Machine-learning estimates, not calculations

Formula & Theory & Remark & Work of separation W_sep [J/m²] \\
\hline
P63/mmc TaS2(0001) on Cccm SrGa2Te4(110) & estimated r2SCAN+rVV10 & this method failed a lab check: work of separation & 0.4 \\
Im-3m Ta(110) on Fm-3m Cs2TeCl6(111) & estimated r2SCAN+rVV10 & this method failed a lab check: work of separation & 2 \\
Im-3m Na(110) on Pnma LaScO3(100) & estimated r2SCAN+rVV10 & this method failed a lab check: work of separation & 0.7 \\
InSe(0001) [P63/mmc]/CdS(0001)A [P63mc] interface & estimated r2SCAN+rVV10 & - & 0.3 \\
Mn2Au(103) [I4/mmm]/TaSe3(10-1) [P21/m] interface & estimated r2SCAN+rVV10 & - & 1.1 \\
W(100) [Pm-3n]/RbBr(100) [Fm-3m] interface & estimated r2SCAN+rVV10 & this method failed a lab check: work of separation & 0.9 \\
Ag(111) on PtSi(210) (MnP structure) & estimated r2SCAN+rVV10 & this method has passed no lab check, and failed one on pairs that react & 2 \\
C2/c BiO2(111) on R-3m MgAl2Se4(0001) & estimated r2SCAN+rVV10 & - & 0.6 \\
Fm-3m SrO(100) on F-43m AlSb(110) & estimated r2SCAN+rVV10 & - & 0.7 \\
CuS2(100) [Pa-3]/Y2C3(100) [I-43d] interface & estimated r2SCAN+rVV10 & - & 3 \\
CuAlS2(101) [I-42d]/LiZnP(110) [F-43m] interface & estimated r2SCAN+rVV10 & - & 1 \\
P-3m1 PdTe2(0001) on Fm-3m PbS(110) & estimated r2SCAN+rVV10 & this method failed a lab check: work of separation & 0.5 \\
TaB(010) [Cmcm]/K2UO4(001) [I4/mmm] interface & estimated r2SCAN+rVV10 & this method failed a lab check: work of separation & 0.6 \\
Ni3Se2(01-12) [R32]/Mg2Sn(111) [Fm-3m] interface & estimated r2SCAN+rVV10 & this method failed a lab check: work of separation & 0.7 \\
CuInSe2(101) [I-42d]/BaMg2P2(10-11) [P-3m1] interface & estimated r2SCAN+rVV10 & - & 0.8 \\
Cr2AlC(0001) [P63/mmc]/Ca2Nb2O7(110) [Fd-3m] interface & estimated r2SCAN+rVV10 & this method failed a lab check: work of separation & 1.2 \\
TiH2(101) [I4/mmm]/Y3Ge5(011) [Fdd2] interface & estimated r2SCAN+rVV10 & - & 1.6 \\
P4/mmm FeNi(001) on R3c ZnSnO3(11-20) & estimated r2SCAN+rVV10 & this method failed a lab check: work of separation & 3.2 \\
Co2MnSi(111) [Fm-3m]/TiSb2(101) [I4/mcm] interface & estimated r2SCAN+rVV10 & - & 3.1 \\
TaSe3(10-1) [P21/m]/MgCl2(0001) [P-3m1] interface & estimated r2SCAN+rVV10 & this method failed a lab check: work of separation & 0.2 \\
Sn(110) [I41/amd]/ThIr5(10-10) [P6/mmm] interface & estimated r2SCAN+rVV10 & - & 2.8 \\
Mo(110)/FeB-type TiB(210) & estimated r2SCAN+rVV10 & this method has passed no lab check, and failed one on pairs that react & 4.8 \\
Ti3O(0001) [P-31c]/SrCaSi(100) [Pnma] interface & estimated r2SCAN+rVV10 & this method failed a lab check: work of separation & 1.2 \\
Au(111) on V-ended VB2(0001) (aluminium diboride structure) & estimated r2SCAN+rVV10 & this method has passed no lab check, and failed one on pairs that react & 4.3 \\